Neural-network predictions for known or invented materials (not calculations):

Crystal & Space group & Case & Theory & Remark & Result \\
\hline
P-3m1 Ta2C(0001) on P-3m1 CaI2(0001) & - & - & ML-r2SCAN+rVV10 with HSE06 band edges & this method failed a lab check & electron injection barrier 1.29 eV \\
In0.75Ga0.25P/Al0.625Ga0.375As0.5625Sb0.4375 on In0.375Al0.625As(001) & - & - & ML-HSE06 with spin–orbit coupling & this method failed a lab check & conduction-band edge of Al0.625Ga0.375As0.5625Sb0.4375 above that of In0.75Ga0.25P 0.63 eV \\
amorphous P0.9Ta0.1O2.5 on In2AsP & - & - & ML-r2SCAN with hybrid band edges & a learned potential made the glass; this method failed a lab check & ΔEc (P0.9Ta0.1O2.5 relative to In2AsP) 4.54 eV \\
rhombohedral YGaSe2 & R-3m, rhombohedral & - & ML-r2SCAN+rVV10 & - & shear modulus G 28.3 GPa \\
hexagonal BaGeTeO6 & P-6c2, hexagonal & Y dopant on an O site (Y_{O}) & ML-HSE06 & further charges may be stable & (+/0) defect level above the top of the valence band 3.69 eV \\
Sc5PPo4 & R-3m & - & ML-r2SCAN & - & bare plasma frequency ωpl 2.41 eV \\
RuO2(110)–monolayer MoSi2N4 interface & - & - & ML-r2SCAN+rVV10 & - & unrelaxed separation energy per unit area 0.39 J m-2 \\
AgCo(TaO4)2 & P21/m & - & ML-HSE06 & - & electronic contribution to the dielectric constant 7.03 \\